Formula	Symmetry	Case	Method	Remark	Result
In0.9375Ga0.0625As/AlP0.125Sb0.875 heterojunction, pseudomorphic on In0.875Al0.125As(001)	-	-	ML-HSE06+SOC	this method failed a lab check	ΔEc (AlP0.125Sb0.875 relative to In0.9375Ga0.0625As) 1.25 eV
Zr2Pd2Ir2SnFe	P-4m2	-	ML-r2SCAN	-	K0 186 GPa
W2RhIr5	Amm2	-	ML-r2SCAN	-	shear modulus G 201 GPa
HgSn(SbO4)2(10-1) slab	C2/m	-	ML-r2SCAN	-	valence band maximum below the vacuum level 7.64 eV
LaSeO3(010) slab	P-1	from the bulk band edges	ML-HSE06	-	valence band maximum below the vacuum level 6.53 eV
MgBeGe2As4	I-4	(100) surface	ML-r2SCAN	-	surface energy σ 0.78 J/m²
SrCuIr	P213	(211) surface	ML-r2SCAN+rVV10	-	surface energy σ 1.33 J/m²
MgPb	I41/amd	neutral Mg vacancy, Mg-rich	ML-r2SCAN	-	E_f 0.40 eV
non-crystalline Si-Al-Ti-O-N (cation ratio Si:Al:Ti = 55:35:10, N/(N+O) = 0.06)	-	-	an ML model of a learned potential	-	density 2.51 g/cm^3
lutetium orthotantalate	I41/a	zirconium dopant on a lutetium site	ML-r2SCAN with HSE06 band edges	further charges may be stable	(+/0) level relative to the valence band maximum 5.06 eV
Lu2BGe2	I4/mmm	-	ML-r2SCAN	-	predicted energy gap 0.00 eV
amorphous Al74La19Sc7 oxide	-	-	ML-r2SCAN+rVV10	a learned potential made the glass	E_form -3.39 eV/atom
Cu2RuO4	P2/m	neutral oxygen vacancy defect, O-rich	ML-r2SCAN	-	E_f 2.75 eV
crystalline OsWN2/a-HfO2 stack, interfacial oxygen 2 nm⁻²	-	-	ML-r2SCAN	a learned potential made the glass	unrelaxed work of adhesion 2.48 J/m²
a-Hf–Co–B (79 at.% Hf, 5 at.% Co and 16 at.% B)	-	-	ML-r2SCAN	a learned potential made the glass	density 13.19 g/cm^3
KTaO3/Ba0.5Pb0.5Hf0.25Ti0.75O3 on KTa0.5Nb0.5O3(001)	-	-	an ML model of a dielectric-dependent hybrid+SOC	this method failed a lab check	ΔEv (KTaO3 relative to Ba0.5Pb0.5Hf0.25Ti0.75O3) -0.79 eV
MoTi/a-ZrO2 stack, interfacial oxygen 7 nm⁻²	-	-	ML-r2SCAN	a learned potential made the glass	unrelaxed work of adhesion 3.61 J/m²
Na4AgF5	Immm	at a temperature of 300 K	ML-r2SCAN	-	lattice thermal conductivity κl in the absence of isotopic disorder 2.82 W/m-K
LiRhO2(10-14) deposited on WS2(0001)	-	-	ML-r2SCAN+rVV10 with HSE06 band edges	-	ΔEv (LiRhO2 relative to WS2) -0.23 eV
Zn4SeS3	R3m	N on Se's site	ML-r2SCAN with HSE06 band edges	further charges may be stable	(0/−) level relative to the valence band maximum 0.15 eV
CsBaSrLaZn8Al8N16	I-4	-	ML-DD-r2SCANH with spin-orbit coupling	-	predicted energy gap 3.40 eV
ML GaTe on a NbN(100) electrode	-	-	ML-r2SCAN+rVV10	-	rigid work of separation 0.86 J/m²
Si7Bi21Ir12	R-3m	(Si_Ir + Ir_Si) defect complex, charge: 0	ML-r2SCAN	-	total energy change on exchanging the positions of two nearby atoms 1.85 eV
HfOs3Pd3	P-43m	-	ML-r2SCAN	-	K0 265 GPa